ML-r2SCAN with HSE06 band edges gives ScB12 on Si(001) (remark: this method failed a lab check) a Φ<sub>Bn</sub> of 0.33 eV.
ML-r2SCAN with HSE06 band edges gives HfPd3 on diamond(111) (remark: this method failed a lab check) a Φ<sub>Bn</sub> of 4.23 eV.
ML-r2SCAN with HSE06 band edges gives the InAlAs<sub>2</sub> (110)–LaTe interface (remark: this method failed a lab check) a Φ<sub>Bn</sub> of 0.47 eV.
ML-r2SCAN with HSE06 band edges predicts that VSi2 on CdSe(0001) (remark: this method failed a lab check) has a Φ<sub>Bn</sub> of -0.32 eV.
ML-r2SCAN with HSE06 band edges gives the SiGe (110)–Mo<sub>2</sub>N interface (remark: this method failed a lab check) a Φ<sub>Bn</sub> of 0.72 eV.
ML-r2SCAN with HSE06 band edges predicts that the GaN (10-10)–Hf<sub>2</sub>Au interface (remark: this method failed a lab check) has a Φ<sub>Bn</sub> of 0.62 eV.
ML-r2SCAN with HSE06 band edges gives the CdZnTe<sub>2</sub> (110)–LaPd<sub>5</sub> interface (remark: this method failed a lab check) a Φ<sub>Bn</sub> of 0.47 eV.
ML-r2SCAN with HSE06 band edges gives the 3C-SiC (100)–YPt<sub>2</sub> interface (remark: this method failed a lab check) a Φ<sub>Bn</sub> of 0.66 eV.
ML-r2SCAN with HSE06 band edges predicts that the GaN (0001)–YAu interface (remark: this method failed a lab check) has a Φ<sub>Bn</sub> of 1.12 eV.
ML-r2SCAN with HSE06 band edges gives the 6H-SiC (000-1)–VSn<sub>2</sub> interface (remark: this method failed a lab check) a Φ<sub>Bn</sub> of 1.58 eV.
ML-r2SCAN with HSE06 band edges gives Zr3In on Si(111) (remark: this method failed a lab check) a Φ<sub>Bn</sub> of 0.26 eV.
ML-r2SCAN with HSE06 band edges predicts that the ZnO (000-1)–PtTe<sub>2</sub> interface (remark: this method failed a lab check) has a Φ<sub>Bn</sub> of 1.54 eV.
ML-r2SCAN with HSE06 band edges predicts that the AlGaAs<sub>2</sub> (001)–TaV<sub>2</sub> interface (remark: this method failed a lab check) has a Φ<sub>Bn</sub> of 0.95 eV.
ML-r2SCAN with HSE06 band edges gives the ZnSe (110)–ZrGe<sub>2</sub> interface (remark: this method failed a lab check) a Φ<sub>Bn</sub> of 0.78 eV.
ML-r2SCAN with HSE06 band edges predicts that Y5Si3 on ZnS(110) (remark: this method failed a lab check) has a Φ<sub>Bn</sub> of 0.84 eV.
ML-r2SCAN with HSE06 band edges gives V3Pt on Ga2AsP(001) (remark: this method failed a lab check) a Φ<sub>Bn</sub> of 1.06 eV.
ML-r2SCAN with HSE06 band edges predicts that the β-Ga<sub>2</sub>O<sub>3</sub> (100)–VNi<sub>2</sub>Ga interface (remark: this method failed a lab check) has a Φ<sub>Bn</sub> of 0.32 eV.
ML-r2SCAN with HSE06 band edges predicts that PtSi on Ge(001) (remark: this method failed a lab check) has a Φ<sub>Bn</sub> of 0.65 eV.
ML-r2SCAN with HSE06 band edges gives the ZnS (001)–MoAl<sub>5</sub> interface (remark: this method failed a lab check) a Φ<sub>Bn</sub> of 0.97 eV.
ML-r2SCAN with HSE06 band edges predicts that the AlN (10-10)–PtGa<sub>2</sub> interface (remark: this method failed a lab check) has a Φ<sub>Bn</sub> of 2.97 eV.
ML-r2SCAN with HSE06 band edges gives the AlGaN<sub>2</sub> (10-10)–HfSn interface (remark: this method failed a lab check) a Φ<sub>Bn</sub> of 1.34 eV.
ML-r2SCAN with HSE06 band edges gives the c-BN (001)–PdCu<sub>3</sub> interface (remark: this method failed a lab check) a Φ<sub>Bn</sub> of 3.55 eV.
ML-r2SCAN with HSE06 band edges gives the Si (111)–NbPd<sub>3</sub> interface (remark: this method failed a lab check) a Φ<sub>Bn</sub> of 0.60 eV.
ML-r2SCAN with HSE06 band edges gives Pd2Ge on ZnSe(001) (remark: this method failed a lab check) a Φ<sub>Bn</sub> of 1.26 eV.